Surrogate-model predictions

ML-predicted r2SCAN+rVV10 predicts that hexagonal WC(10-10)/orthorhombic PbBi2S4(001) (remark: this method failed a lab check: work of separation) has a work of separation of 1.4 J/m². ML-predicted r2SCAN+rVV10 gives tetragonal MoO2(101)/orthorhombic PtF4(100) (remark: this method failed a lab check: work of separation) a work of separation of 2.9 J/m². ML-predicted r2SCAN+rVV10 predicts that trigonal GeO2(10-10)/rhombohedral InF3(01-12) has a work of separation of 2.5 J/m². ML-predicted r2SCAN+rVV10 predicts that the interface between CuZn(110) and Al-terminated LiAlO2(101) (γ-LiAlO2 structure) (remark: this method failed a lab check: a work of adhesion's change between two substrates) has a work of separation of 1.3 J/m². ML-predicted r2SCAN+rVV10 gives hexagonal LaZn5(0001)/cubic ScPd3(111) a work of separation of 3.4 J/m². ML-predicted r2SCAN+rVV10 gives D03 Fe3Al(111)/hexagonal Re(0001) a work of separation of 4.2 J/m². ML-predicted r2SCAN+rVV10 gives cubic HoTl(110)/orthorhombic CaTiO3(010) (remark: this method failed a lab check: work of separation) a work of separation of 2.3 J/m². ML-predicted r2SCAN+rVV10 gives the interface between V(110) and TaN(10−11) (ε-TaN structure) (remark: this method has passed no lab check, and failed one on pairs that react) a work of separation of 4.6 J/m². ML-predicted r2SCAN+rVV10 predicts that cubic CoAl(100)/tetragonal ThOS(001) (remark: this method failed a lab check: work of separation) has a work of separation of 3.1 J/m². ML-predicted r2SCAN+rVV10 predicts that antiperovskite Ti3AlC(100)/tetragonal Sn(101) has a work of separation of 2.3 J/m². ML-predicted r2SCAN+rVV10 predicts that tetragonal VNi3(112)/cubic PbS(111) (remark: this method failed a lab check: work of separation) has a work of separation of 1.1 J/m². ML-predicted r2SCAN+rVV10 gives pyrochlore Bi2Ru2O7(100)/tetragonal Mo5Ge3(100) a work of separation of 2.7 J/m². ML-predicted r2SCAN+rVV10 predicts that Cmcm SrSn(111) on P63/mmc Nb2AlC(0001) has a work of separation of 2.5 J/m². ML-predicted r2SCAN+rVV10 predicts that tetragonal CuAu(110)/marcasite-type CuSe2(001) has a work of separation of 1.5 J/m². ML-predicted r2SCAN+rVV10 gives D022 NbGa3(101)/hexagonal Re(10-11) a work of separation of 4.4 J/m². ML-predicted r2SCAN+rVV10 predicts that hexagonal WC(11-20)/monoclinic Cu2GeS3(010) (remark: this method failed a lab check: work of separation) has a work of separation of 2.9 J/m². ML-predicted r2SCAN+rVV10 gives P4/mmm FeNi(100) on P-6m2 LiPd(0001) a work of separation of 3.7 J/m². ML-predicted r2SCAN+rVV10 predicts that hexagonal PtSn(10-10)/α-Ta(110) has a work of separation of 3.1 J/m². ML-predicted r2SCAN+rVV10 gives Tl(0001) on TiO2(001) (brookite structure) (remark: this method failed a lab check: a work of adhesion's change between two substrates) a work of separation of 0.5 J/m². ML-predicted r2SCAN+rVV10 predicts that hexagonal Zr(0001)/cubic Ir3Ge7(110) has a work of separation of 3.6 J/m². ML-predicted r2SCAN+rVV10 gives trigonal Ta2C(0001)/cubic HfW2(111) a work of separation of 6.8 J/m². ML-predicted r2SCAN+rVV10 predicts that cubic LaSn3(100)/cubic MgPd(110) has a work of separation of 1.9 J/m². ML-predicted r2SCAN+rVV10 predicts that P63/mmc Nb2AlC(10-10) on R-3m Sr2NBr(10-14) (remark: this method failed a lab check: work of separation) has a work of separation of 1.1 J/m². ML-predicted r2SCAN+rVV10 gives tetragonal Pt3Ge(211)/hexagonal Mg(10-10) a work of separation of 3.2 J/m². ML-predicted r2SCAN+rVV10 predicts that Pnma Sr2Si(100) on R-3m B(01-12) has a work of separation of 2.3 J/m². ML-predicted r2SCAN+rVV10 predicts that Cmcm Fe3Al2Si4(001) on P63/mmc MoTe2(0001) (remark: this method failed a lab check: work of separation) has a work of separation of 1.2 J/m². ML-predicted r2SCAN+rVV10 predicts that Fm-3m ZrO2(110) on Fd-3m Ge(110) has a work of separation of 1.1 J/m². ML-predicted r2SCAN+rVV10 gives P6322 Ni3N(10-11) on I-42d ZnSnSb2(100) (remark: this method failed a lab check: work of separation) a work of separation of 2.5 J/m². ML-predicted r2SCAN+rVV10 predicts that trigonal Ta2C(01-11)/trigonal MgCl2(0001) (remark: this method failed a lab check: work of separation) has a work of separation of 0.3 J/m². ML-predicted r2SCAN+rVV10 predicts that tetragonal HgCdTe2(100) [zincblende (110)]/tetragonal BaTiO3(110) has a work of separation of 0.5 J/m². ML-predicted r2SCAN+rVV10 predicts that Pm-3m YbIn(110) on Fm-3m LaMg3(110) has a work of separation of 2 J/m². ML-predicted r2SCAN+rVV10 predicts that the interface between Os(0001) and WO3(010) (monoclinic tungsten trioxide structure) (remark: this method failed a lab check: a work of adhesion's change between two substrates) has a work of separation of 0.9 J/m².